# Learned estimates of DFT results for real and hypothetical materials

crystal & space group & case & theory & result \\
\hline
Hf3O3N2 & Cm & at 300 K & ML-r²SCAN & κL (isotopically pure) 14 W/m-K \\
monoclinic Rb2Sr3Sm6TiO15 & No. 7 & at 300 K & ML-r²SCAN & κL (isotopically pure) 2.2 W/m-K \\
tetragonal Fr3RbTe2 & No. 115 & at 300 K & ML-r²SCAN+rVV10 & κL (isotopically pure) 0.6 W/m-K \\
monoclinic CsMg4Ta6ZnO20 & No. 4 & - & ML-r²SCAN & average LTC at 300 K excluding isotope scattering, from r2SCAN Boltzmann transport calculations 2.5 W/m-K \\